Machine-learning estimates for materials that may not exist (not calculations)

| Compound | Space group | Case | Method | Remark | Result |
|---|---|---|---|---|---|
| TaB₂/Si(110) | - | - | ML-r2SCAN with HSE06 band edges | this method failed a lab check | electron barrier 0.45 eV |
| zirconium-aluminum-boron glass (77 at.% Zr, 6 at.% Al and 17 at.% B) | - | - | ML-r²SCAN | a learned potential made the glass | density 6.15 g/cm³ |
| tungsten-nickel glass (77 at.% W and 23 at.% Ni) | - | - | ML-r²SCAN | a learned potential made the glass | density 16.65 g/cm³ |
| Tl(0001) on In2O3(11−20) (corundum structure) | - | - | ML-r2SCAN+rVV10 with HSE06 band edges | - | electron barrier -0.57 eV |
| Sc(0001)/single-layer SnS₂ | - | - | ML-r2SCAN+rVV10 | - | unrelaxed work of separation 8.99 J/m² |
| amorphous Ti40Zr32Ta28 oxide | - | - | ML-r2SCAN+rVV10 | a learned potential made the glass | Young's modulus 116 GPa |
| triclinic Lu₂SbIrSe₂S₂ | P1̄, triclinic | - | ML-r²SCAN | - | mean electron effective mass 0.49 m_e |
| hexagonal GaNbCo | P6₃/mmc, hexagonal | (112̄0) facet | an ML model of the study of adsorption in HSE06+D4 (starting from r2SCAN's structures) | - | adsorption energy of O by HSE06+D4 -1.85 eV |
| monoclinic GaNiGe | P2₁/m, monoclinic | - | ML-r²SCAN | - | predicted band gap 0.00 eV |
| rhombohedral BiNi₂Ti₄O₁₄ | R3̄, rhombohedral | - | ML-r²SCAN | - | predicted band gap 0.07 eV |
| InAs/In0.6875Al0.3125As0.8125Sb0.1875 on AlAs0.25Sb0.75(001) | - | - | ML-HSE06 + SOC | this method failed a lab check | electron barrier from the first layer into the second 0.44 eV |
| tetragonal Pt₇MgSb₂ | I4/mmm, tetragonal | - | ML-r²SCAN | - | shear modulus 58 GPa |
| TiSi₂(010) [Cmcm]/cubic KZnF₃(100) interface | - | - | ML-r2SCAN+rVV10 | this method failed a lab check | work of separation 1.53 J/m² |
| boron-tellurium glass (58 at.% B and 42 at.% Te) | - | - | ML-r2SCAN with HSE06's shift | a learned potential made the glass; this method failed a lab check | predicted Tauc gap 1.59 eV |
| monoclinic MnSr₃O₅ | C2/c, monoclinic | - | ML-r2SCAN+U+rVV10 | - | formation energy -2.80 eV/atom |
| cubic Rh₄PtNi₂Co₁₆In₅ | Fm3̄m, cubic | - | ML-r²SCAN | - | formation energy -0.01 eV/atom |